Output of a DFT surrogate for real and hypothetical materials (not calculations)

We ran ML-r2SCAN on triclinic ZnRe(SO4)3 in P1, No. 1 and found that its G-modulus is 24.1 GPa.